Rough figures, taken from calculations and perturbed at random

{"formula": "InGaZnO4", "sg": "P2/m", "case": "Ga replacing a Zn atom paired with a vacancy on the In site, an ordered alloy", "xc": "approximate HSE06", "remark": "Ga_Zn–v_In(0) can rearrange into a lower defect; Ga_Zn–v_In can rearrange into a lower defect; the host may rearrange around v_In(0)", "binding energy with pair and constituents neutral [eV]": 1.06}
{"formula": "wurtzite GaN", "case": "Cd atom occupying a Ga site next to Cd substituting for Ga", "xc": "approximate HSE06", "transition level for +1/0 relative to the VBM [eV]": -0.33}
{"formula": "rock-salt MgO", "case": "H interstitial beside substitutional Al on the Mg sublattice", "xc": "approximate HSE06", "binding energy with pair and constituents neutral [eV]": 2.88}
{"formula": "4H-SiC", "case": "single B atom replacing Si adjacent to interstitial C", "xc": "approximate HSE06", "binding energy at E_F = the valence band's top [eV]": 3.61}
{"formula": "monoclinic HfO2", "case": "single Lu atom replacing Hf next to Ti substituting for Hf", "xc": "approximate HSE06", "stabilization energy of the pair in Lu_Hf(0) + Ti_Hf(+1) → Lu_Hf–Ti_Hf(+1) [eV]": 0.01}
{"formula": "zinc-blende BAs", "case": "extra, interstitial H atom", "xc": "approximate HSE06", "transition level above valence band (+1/0) [eV]": 1.16}
{"formula": "diamond", "case": "B_C-Si_C pair", "xc": "approximate HSE06", "neutral-state association energy [eV]": 0.45}
{"formula": "tetragonal SrTiO3", "case": "Mg_Ti substitution paired with a Sr vacancy", "xc": "approximate HSE06", "remark": "sensitive to the host's soft mode; the perfect host can distort, which the reference lacks; Mg_Ti–v_Sr(-4) may not be converged", "binding energy of the complex formed via Mg_Ti(-2) + v_Sr(-2) → Mg_Ti–v_Sr(-4) [eV]": -0.01}
{"formula": "Ge", "sg": "Fd-3m", "case": "interstitially diffusing Zr carrying total charge +2, diamond-cubic, unpaired electrons: 2", "xc": "approximate r2SCAN", "migration enthalpy (in all three dimensions) [eV]": 1.58}
{"formula": "Hf0.5Zr0.5O2 in hafnia's polar orthorhombic form, with Hf and Zr in alternate (001) planes", "case": "Sc on the Hf sublattice adjacent to N on the O sublattice", "xc": "approximate HSE06", "energy lowering upon pairing, N_O(-1) + Sc_Hf(-1) → N_O–Sc_Hf(-2) [eV]": -0.21}
{"formula": "α-Al2O3", "sg": "R-3c", "case": "first-neighbour pair formed by substitutional C on the Al site and the Al monovacancy", "xc": "approximate HSE06", "remark": "C_Al–v_Al(-3) may not be converged; C_Al–v_Al(-4) may not be converged", "transition level above valence band (-3/-4) [eV]": 6.82}
{"formula": "wurtzite AlN", "case": "complex of a single O atom replacing N and Ge at a site normally held by Al at nearest-neighbour separation", "xc": "approximate HSE06", "pair binding energy (Ge_Al(-1) + O_N(+1) → Ge_Al–O_N(0)) [eV]": 2.37}
{"formula": "hexagonal La2O3", "case": "F on O's site next to Y on La's site", "xc": "approximate HSE06", "ε(+1/-1) referenced to the valence band edge [eV]": 5.64}
{"formula": "β-Ga2O3", "case": "1NN complex of the N_O substitutional defect with one N atom in place of a host O atom", "xc": "approximate HSE06", "energy gain upon N_O(-1) + N_O(-1) → N_O–N_O(-2) [eV]": -1.1}
{"formula": "cubic Sc2O3", "sg": "Ia-3", "case": "Si at a site normally held by Sc paired with a vacancy left by a missing O atom at nearest-neighbour distance", "xc": "approximate HSE06", "ε(+2/+1) referenced to the valence band edge [eV]": 3.74}
{"formula": "zinc-blende GaAs", "case": "Si_As-Si_As pair", "xc": "approximate HSE06", "energy released by the reaction Si_As(-1) + Si_As(-1) → Si_As–Si_As(-2) [eV]": -0.56}